Q: What does ML-r2SCAN+rVV10 give for amorphous Si58Zr28Al14 oxide (remark: a learned potential made the glass)?
A: The density is 3.1 g/cm3.

Task: estimate the ML-HSEsol result for Bi2Se2S [Pbam].
Answer: high-frequency dielectric constant 14

Task: estimate the ML-r2SCAN+rVV10 result for the NaI(100) (Fm-3m)/BaHBr(001) (P4/nmm) interface (remark: this method failed a lab check).
Answer: interfacial work of separation 0.3 J m-2

Q: What does ML-r2SCAN+rVV10 give for antimony-tellurium glass (19 at.% Sb and 81 at.% Te) (remark: a learned potential made the glass)?
A: The energy of formation ΔEf is 0.1 eV/atom.

Q: What does ML-HSE06 give for Ag2MnSiSe4 [I-42m]?
A: The estimated VBM–CBM gap is 1.8 eV.

Task: estimate the ML-r2SCAN+rVV10 result for a neutral Bi vacancy in BiAuO2 [P63/mmc] (Bi-rich).
Answer: defect formation enthalpy ΔHf 4.0 eV

Task: estimate the ML model of a dielectric-dependent hybrid + SOC result for the PbHfO3/Pb0.5Ca0.5SnO3 interface on KTaO3(001) (remark: this method failed a lab check).
Answer: valence-band offset (first layer minus the second layer) 0.0 eV

Q: What does ML-G0W0 with spin-orbit coupling give for Hf5Ti3Fe8CO26 [P1]?
A: The estimated VBM–CBM gap is 2.4 eV.

Q: What does ML-r2SCAN give for HfSiP [P4/nmm]?
A: The r2SCAN plasma frequency is 5.3 eV.

Q: What does ML-r2SCAN give for a neutral O monovacancy in TaAsO5 [C2] (O-rich conditions)?
A: The defect formation enthalpy ΔHf is 2.0 eV.

Task: estimate the ML-r2SCAN+rVV10 result for the K(110) (Im-3m)/InN(10-10) (P6_3mc) interface (remark: this method failed a lab check).
Answer: interfacial work of separation 1.1 J m-2

Task: estimate the ML-r2SCAN result for the (01-12) surface of BaNi16GeAs3 [R-3].
Answer: energy of chlorine adsorption with the regularized-restored SCAN (r²SCAN) functional -2.1 eV

Q: What does ML-r2SCAN+rVV10 give for the Co(0001)–B-terminated ZrB2(0001) interface (remark: this method failed a lab check)?
A: The interfacial work of separation is 5.1 J m-2.

Q: What does ML-r2SCAN give for the radium magnesium fluoride Ra2MgF6 [I4/mmm]?
A: The effective hole mass is 6 m_e.

Task: estimate the ML-PBEsol result for VCu2Zn intermetallic [I4/mmm].
Answer: electrical resistivity at 300 K 31 μΩ cm

Task: estimate the ML-HSE06 result for Co6OF11 [Amm2].
Answer: estimated VBM–CBM gap 2.3 eV